Values estimated by a neural network (not simulated directly).

* TaW4Mo3 in #47: ML-r²SCAN plasmonic figure of merit −ε′/ε″ at 633 nm 0.05